Properties predicted by machine learning for materials that may not exist (not simulated directly)

[ML-r2SCAN+rVV10 on a learned potential's paths] CdS (P63mc), Cd migration by the interstitial mechanism, charge: 2, path: the easiest: diffusion energy barrier = 0.47 eV
[ML-r²SCAN] Ti3W deposited on a-ZrO2, with 2 O/nm² at the interface (remark: a learned potential made the glass; this method failed a lab check): effective work function of the metal on the dielectric = 3.69 eV
[ML-HSE06 + spin-orbit coupling] InAs0.25P0.75/GaAs0.3125Sb0.6875 on GaSb(110) (remark: this method failed a lab check): valence band step from GaAs0.3125Sb0.6875 to InAs0.25P0.75 = -0.70 eV
[ML-DD-RSH-CAM] IrS2 (Pnma), Sr on S's site (remark: further charges may be stable): transition level ε(0/1-) measured from the VBM = 0.42 eV